Learned estimates of DFT results for possibly hypothetical materials (not first-principles results).

Calculations on triclinic Na5LiTiC6O14 [P-1, no. 2] with ML-HSE06 hybrid DFT yield an estimated bandgap of 3.02 eV.
With ML-r2SCAN+rVV10 with HSE06 band edges, we obtain for Cr(110)/Bi2O3(010) an n-type SBH of 0.90 eV.
Calculations on the AcCl3 bilayer with ML-r2SCAN+rVV10 (remark: this method failed a lab check) yield a work of adhesion of 0.290 J/m^2.
Calculations on tetragonal Sr2Rh4AlGe3 [P-4m2, no. 115] with ML-r2SCAN meta-GGA yield an incompressibility of 116 GPa.
Calculations on single-layer ZrS2 on a HfSiS electrode with ML-r2SCAN+rVV10 yield a work per unit area to rigidly separate the interface of 0.27 J/m^2.
With ML-r2SCAN+rVV10, we obtain for orthorhombic BaLaCuSe3 [Pnma, no. 62] an average linear thermal expansion coefficient at 300 K of 13.8 ppm/°C.
With ML-r2SCAN meta-GGA, we obtain for the interface between W3Hf and a-HfO2 (remark: a learned potential made the glass; this method failed a lab check) an effective work function (EWF) of 3.67 eV.
Calculations on sulfur diffusion via vacancies in monoclinic K3Ni2Sb4S9 [C2/m, no. 12] (ion charge: -2, path: the easiest) with ML-HSE06 on a learned potential's paths yield an Em of 0.67 eV.
Calculations on trigonal silver tetrachloropalladate (Ag2PdCl4) [P3m1, no. 156] with ML-HSE06+D3 yield an estimated bandgap of 2.24 eV.
With ML-r2SCAN+rVV10, we obtain for amorphous Mg47Ti8Te45 (remark: a learned potential made the glass) a mass density ρm of 4.05 g/cm3.
With ML-r2SCAN+rVV10, we obtain for single-layer MoSSe (Se side down) on a ZrC(100) electrode a work per unit area to rigidly separate the interface of 0.54 J/m^2.
Calculations on monoclinic Na2(CO2)(C2O4) [Pm, no. 6] with ML-HSE06 hybrid DFT yield a formation enthalpy of -1.48 eV per atom.
Calculations on MgSb2O4 [I41md] (temperature: 300) with ML-r2SCAN meta-GGA yield an isotopically pure average lattice thermal conductivity at 300 K (r2SCAN, BTE) of 4.3 W/(m K).
Calculations on the junction between In0.125Ga0.875As0.8125P0.1875 and In0.0625Al0.3125Ga0.625As0.125Sb0.875, coherently strained to (110)-oriented Al0.5Ga0.5P with ML-HSE06 + spin-orbit coupling (remark: this method failed a lab check) yield a barrier height for holes going from In0.125Ga0.875As0.8125P0.1875 to In0.0625Al0.3125Ga0.625As0.125Sb0.875 of -1.00 eV.
With ML-r2SCAN+rVV10, we obtain for orthorhombic Ca3Si2Ge5Se2S14 [Fdd2, no. 43] (remark: without LO-TO splitting) a maximum zone-center phonon frequency (no LO-TO splitting) of 534 1/cm.
With an ML model of an optimally tuned hybrid with spin-orbit coupling, we obtain for monoclinic Tl2Cu2HfS4 [C2/m, no. 12] an estimated bandgap of 1.17 eV.
Calculations on the junction between ZnO and AlxGa1−xN (x = 0.5625), coherently strained to (0001)-oriented AlN with ML-HSE06 + spin-orbit coupling (remark: this method failed a lab check) yield a barrier height for electrons going from ZnO to Al0.5625Ga0.4375N of 1.14 eV.
Calculations on a neutral titanium-site vacancy (V_Ti) in tetragonal Y2Hf8Ti4N13O3 [P4/mmm, no. 123] (Ti-rich) with ML-r2SCAN meta-GGA yield an energy of formation of 2.01 eV.
With ML-r2SCAN meta-GGA, we obtain for tetragonal YZn2Cu3Pt [P4/mmm, no. 123] an average linear thermal expansion coefficient at 300 K of 15.0 ppm/°C.
With ML-r2SCAN+rVV10 with HSE06 band edges, we obtain for Pb(001)/NaTaO3(010) an n-type SBH of 0.61 eV.
Calculations on monoclinic La2SiO5(10-1)/cubic GaAs(100) with ML-r2SCAN+rVV10 with HSE06 band edges yield a barrier height for holes going from La2SiO5 to GaAs of -3.49 eV.
Calculations on a neodymium-for-thorium substitution (Nd_Th) in trigonal ThRuP8 [P-31c, no. 163] with an ML model of the study of a defect (r2SCAN, against HSE06's band edges) (remark: further charges may be stable) yield a formation energy of the defect with the Fermi level at mid-gap, under growth conditions that favour it of 0.67 eV.
Calculations on amorphous Se58La42 oxide with ML-HSE06 hybrid DFT (remark: a learned potential made the glass) yield an estimated E_gap (incl. tail states) of 4.65 eV.
Calculations on Si on Al's site in Al8SbAs7 [F-43m] with ML-HSE06 hybrid DFT (remark: further charges may be stable) yield a trap level Et − Ev (0/+) of 1.60 eV.